Estimated by a model fitted to DFT

{"formula": "InGaZnO4", "sg": "P2/m", "case": "As on O's site next to Be on In's site, an ordered alloy", "xc": "ML-predicted HSE06", "E_b for E_F at the CBM (> 0 is attractive) [eV]": 0.2}
{"formula": "hexagonal GaN", "case": "defect pair of C incorporated on the Ga sublattice and Zr incorporated on the Ga sublattice", "xc": "ML-estimated HSE06", "E_b for neutral defects (> 0 is attractive) [eV]": 0.79}
{"formula": "monoclinic HfO2", "sg": "P21/c", "case": "Li on Hf's site next to S on O's site", "xc": "ML-estimated HSE06", "E_b for (Li_Hf–S_O)••• from Li_Hf′ + S_O•••• (> 0 is attractive) [eV]": 5.73}
{"formula": "rhombohedral LaAlO3", "sg": "R-3c, rhombohedral", "case": "defect pair of B incorporated on the Al sublattice and Ca incorporated on the La sublattice", "xc": "surrogate HSE06", "E_b for (B_Al–Ca_La)•• from B_Al•• + Ca_La× (> 0 is attractive) [eV]": 0.48}
{"formula": "cubic Y2O3", "sg": "Ia-3, cubic", "case": "defect pair of the Y vacancy and the Li interstitial", "xc": "ML-estimated HSE06", "E_b for (V_Y–Li_i)•• from V_Y• + Li_i• (> 0 is attractive) [eV]": 0.99}
{"formula": "α-Al2O3", "case": "defect pair of Cl incorporated on the O sublattice and Na incorporated on the Al sublattice", "xc": "ML-estimated HSE06", "E_b for (Cl_O–Na_Al)• from Cl_O• + Na_Al× (> 0 is attractive) [eV]": 1.4}
{"formula": "sphalerite-type CdTe", "case": "defect pair of Ti incorporated on the Cd sublattice and the Cd vacancy", "xc": "ML-predicted HSE06", "E_b for (Ti_Cd–V_Cd)•• from Ti_Cd•• + V_Cd× (> 0 is attractive) [eV]": 0.27}
{"formula": "bixbyite In2O3", "case": "defect pair of Mn incorporated on the In sublattice and the In vacancy", "xc": "ML-estimated HSE06", "E_b for (Mn_In–V_In)× from Mn_In× + V_In× (> 0 is attractive) [eV]": 0.63}